Estimates from a network trained on simulations for real and hypothetical materials (not first-principles results).

We ran ML-r²SCAN on SiO2/HfO2 (amorphous, oxide dipole layer with Ba/Bi = 50/50) (remark: a learned potential made the glass; this method failed a lab check; the HfO2 is largely crystalline) and found that its gate threshold voltage shift is -1.16 V.

When SiO2/HfO2 (amorphous, oxide dipole layer with Ba/C = 75/25) is calculated with ML-r²SCAN (remark: a learned potential made the glass; this method failed a lab check; the HfO2 is largely crystalline), the gate threshold voltage shift is -1.29 V.

When SiO2/HfO2 (amorphous, oxide dipole layer with Ti/La = 75/25) is calculated with ML-r²SCAN (remark: a learned potential made the glass; this method failed a lab check; the HfO2 is largely crystalline), the gate threshold voltage shift is -0.22 V.

When amorphous SiO2/HfO2 with an oxide layer of 75% Zr and 25% Te is calculated with ML-r²SCAN (remark: a learned potential made the glass; this method failed a lab check; the HfO2 is largely crystalline), the gate threshold voltage shift is -0.31 V.

We ran ML-r²SCAN on amorphous SiO2/HfO2 with an oxide layer of 75% Pb and 25% Nb (remark: a learned potential made the glass; this method failed a lab check; the HfO2 is largely crystalline) and found that its gate threshold voltage shift is -0.73 V.

When amorphous SiO2/HfO2 with an oxide layer of 75% Ag and 25% Al is calculated with ML-r²SCAN (remark: a learned potential made the glass; this method failed a lab check; the HfO2 is largely crystalline), the gate threshold voltage shift is -0.80 V.

We ran ML-r²SCAN on amorphous SiO2/HfO2 with an oxide layer of 75% Ag and 25% U (remark: a learned potential made the glass; this method failed a lab check; the HfO2 is largely crystalline) and found that its gate threshold voltage shift is -0.71 V.

We ran ML-r²SCAN on SiO2/HfO2 (amorphous, oxide dipole layer with Dy/Y = 50/50) (remark: a learned potential made the glass; this method failed a lab check; the HfO2 is largely crystalline) and found that its gate threshold voltage shift is -0.39 V.

When SiO2/HfO2 (amorphous, oxide dipole layer with Al/U = 50/50) is calculated with ML-r²SCAN (remark: a learned potential made the glass; this method failed a lab check; the HfO2 is largely crystalline), the gate threshold voltage shift is -0.01 V.

We ran ML-r²SCAN on SiO2/HfO2 (amorphous, oxide dipole layer with Yb/Na = 75/25) (remark: a learned potential made the glass; this method failed a lab check; the HfO2 is largely crystalline) and found that its gate threshold voltage shift is -0.71 V.

We ran ML-r²SCAN on SiO2/HfO2 (amorphous, oxide dipole layer with B/Te = 75/25) (remark: a learned potential made the glass; this method failed a lab check; the HfO2 is largely crystalline) and found that its gate threshold voltage shift is -0.57 V.

We ran ML-r²SCAN on SiO2/HfO2 (amorphous, oxide dipole layer with W/Tc = 75/25) (remark: a learned potential made the glass; this method failed a lab check; the HfO2 is largely crystalline) and found that its gate threshold voltage shift is -0.22 V.

We ran ML-r²SCAN on amorphous SiO2/HfO2 with an oxide layer of 75% In and 25% Dy (remark: a learned potential made the glass; this method failed a lab check; the HfO2 is largely crystalline) and found that its gate threshold voltage shift is -0.20 V.

When SiO2/HfO2 (amorphous, oxide dipole layer with Sc/Li = 75/25) is calculated with ML-r²SCAN (remark: a learned potential made the glass; this method failed a lab check; the HfO2 is largely crystalline), the gate threshold voltage shift is -0.41 V.

We ran ML-r²SCAN on SiO2/HfO2 (amorphous, oxide dipole layer with Nb/In = 75/25) (remark: a learned potential made the glass; this method failed a lab check; the HfO2 is largely crystalline) and found that its gate threshold voltage shift is -0.18 V.

When amorphous SiO2/HfO2 with an oxide layer of 75% Sr and 25% Sm is calculated with ML-r²SCAN (remark: a learned potential made the glass; this method failed a lab check; the HfO2 is largely crystalline), the gate threshold voltage shift is -1.03 V.

We ran ML-r²SCAN on amorphous SiO2/HfO2 with an oxide layer of 75% W and 25% Ti (remark: a learned potential made the glass; this method failed a lab check; the HfO2 is largely crystalline) and found that its gate threshold voltage shift is -0.19 V.

When SiO2/HfO2 (amorphous, oxide dipole layer with Mo/Sn = 75/25) is calculated with ML-r²SCAN (remark: a learned potential made the glass; this method failed a lab check; the HfO2 is largely crystalline), the gate threshold voltage shift is -0.23 V.

When the a-SiO2/a-HfO2 interface with Mg–Tm oxide interlayer (cation ratio 50:50, total cation dose 10.9×10¹⁴ cm⁻²) is calculated with ML-r²SCAN (remark: a learned potential made the glass; this method failed a lab check; the HfO2 is largely crystalline), the gate threshold voltage shift is -0.29 V.

We ran ML-r²SCAN on amorphous SiO2/HfO2 with an oxide layer of 75% Ta and 25% Ce (remark: a learned potential made the glass; this method failed a lab check; the HfO2 is largely crystalline) and found that its gate threshold voltage shift is -0.38 V.

When SiO2/HfO2 (amorphous, oxide dipole layer with Bi/Gd = 75/25) is calculated with ML-r²SCAN (remark: a learned potential made the glass; this method failed a lab check; the HfO2 is largely crystalline), the gate threshold voltage shift is -0.67 V.

When amorphous SiO2/HfO2 with an oxide layer of 75% Ta and 25% Ca is calculated with ML-r²SCAN (remark: a learned potential made the glass; this method failed a lab check; the HfO2 is largely crystalline), the gate threshold voltage shift is -0.32 V.

When SiO2/HfO2 (amorphous, oxide dipole layer with La/Al = 75/25) is calculated with ML-r²SCAN (remark: a learned potential made the glass; this method failed a lab check; the HfO2 is largely crystalline), the gate threshold voltage shift is -0.51 V.

When amorphous SiO2/HfO2 with an oxide layer of 50% Lu and 50% Ti is calculated with ML-r²SCAN (remark: a learned potential made the glass; this method failed a lab check; the HfO2 is largely crystalline), the gate threshold voltage shift is -0.09 V.

We ran ML-r²SCAN on SiO2/HfO2 (amorphous, oxide dipole layer with C/Ti = 75/25) (remark: a learned potential made the glass; this method failed a lab check; the HfO2 is largely crystalline) and found that its gate threshold voltage shift is -0.41 V.

We ran ML-r²SCAN on amorphous SiO2/HfO2 with an oxide layer of V, at 10.9×10¹⁴ cations/cm² (remark: a learned potential made the glass; this method failed a lab check; the HfO2 is largely crystalline) and found that its gate threshold voltage shift is -0.23 V.

When SiO2/HfO2 (amorphous, oxide dipole layer with Ge/Pm = 75/25) is calculated with ML-r²SCAN (remark: a learned potential made the glass; this method failed a lab check; the HfO2 is largely crystalline), the gate threshold voltage shift is -0.18 V.

When SiO2/HfO2 (amorphous, oxide dipole layer with C/Ta = 50/50) is calculated with ML-r²SCAN (remark: a learned potential made the glass; this method failed a lab check; the HfO2 is largely crystalline), the gate threshold voltage shift is -0.41 V.

When SiO2/HfO2 (amorphous, dipole layer: Sm oxide, cation dose: 3.6×10¹⁴/cm²) is calculated with ML-r²SCAN (remark: a learned potential made the glass; this method failed a lab check; the HfO2 is largely crystalline), the gate threshold voltage shift is -0.49 V.

We ran ML-r²SCAN on amorphous SiO2/HfO2 with an oxide layer of 50% B and 50% Lu (remark: a learned potential made the glass; this method failed a lab check; the HfO2 is largely crystalline) and found that its gate threshold voltage shift is -0.19 V.

When amorphous SiO2/HfO2 with an oxide layer of 50% Be and 50% Sn, at 3.6×10¹⁴ cations/cm² is calculated with ML-r²SCAN (remark: a learned potential made the glass; this method failed a lab check; the HfO2 is largely crystalline), the gate threshold voltage shift is 0.02 V.

When SiO2/HfO2 (amorphous, oxide dipole layer with Sm/Ta = 75/25) is calculated with ML-r²SCAN (remark: a learned potential made the glass; this method failed a lab check; the HfO2 is largely crystalline), the gate threshold voltage shift is -0.36 V.